CoScAlO$_{4}$ (space group P4$_{1}$, no. 76); ML-r2SCAN+U and HSE06; refractive index 1.95
Sr8Be2Hg14S3O21 (space group Pm); ML-HSE06; refractive index 2.08